Machine-learning estimates, not calculations

crystal & system & method & remark & (3+/+) thermodynamic transition level above the valence band edge [eV] \\
\hline
baddeleyite-type HfO2 & rhenium–carbon defect pair (Re_{Hf}–C_{O}) & ML-HSE06 & shallow levels aren't counted & 2.3 \\